This document contains no calculations or measurements, only machine-learned estimates of what each named method would give. Some random noise has been added.

For an extra Au atom between lattice sites at the Si(001) face beneath a layer of Cu (remark: an idealized interface), we find the estimated r2SCAN interface segregation energy to be -2.2 eV.
[estimated r2SCAN] The solute segregation energy (energy with the dopant at its preferred interface site less that with it in the semiconductor) for an interstitial Sc atom at the interface between LaGa2 (relaxed from COD 8101139) and Si(110) (remark: an idealized interface) is about -1.5 eV.
In this work, the segregation energy (best interface site versus semiconductor bulk, negative values favour pile-up) for the Yb3Si5/Ge(001) heterointerface hosting the Cl_i defect (remark: an idealized interface) at the estimated r2SCAN level is -3.0 eV.
Density functional theory with estimated r2SCAN puts the segregation energy (minimum dopant energy over interface sites minus its energy within the semiconductor) for substitutional Sb placed at the Ca5Si3 (relaxed from COD 1525743)-on-Ge(111) interface (remark: an idealized interface) at -1.0 eV.
Note on the HfSn/Si(001) interface with one Ga atom in place of a host Si atom (remark: an idealized interface): segregation energy per dopant atom with estimated r2SCAN is about -0.74 eV.
The entry for one Co atom in an interstitial position at the boundary between Ge(110) and a film of Sc (hcp) (remark: an idealized interface) records the estimated r2SCAN dopant segregation energy (best interface site relative to the semiconductor interior, negative if the interface is preferred) as about -1.9 eV.
[estimated r2SCAN] The segregation energy (negative when the best interface site is more stable than a site inside the semiconductor) for a single Sc interstitial at an interface site in the VIr/Si(111) stack (remark: an idealized interface) is about -3.4 eV.
For B on a host lattice site in the interfacial region of Rh/SiGe(001) (remark: an idealized interface), we find the estimated r2SCAN segregation energy per atom (most stable interface position minus a position inside the semiconductor) to be -0.5 eV.
Our estimated r2SCAN estimate of the best-site segregation energy for interstitial Ag at the interface between Mo2C and SiGe(001) (remark: an idealized interface) is -2.1 eV.
For the ErBi/Si(111) heterointerface hosting one B atom in an interstitial position (remark: an idealized interface), the segregation energy (energy change on moving the dopant from inside the semiconductor to its most stable interface site) expected from estimated r2SCAN is -2.8 eV.
System: B occupying one Si site sitting between the YTe film and the SiGe(110) surface (remark: an idealized interface); functional: estimated r2SCAN; dopant segregation energy (positive if the dopant prefers the semiconductor interior to every interface site): -0.4 eV.
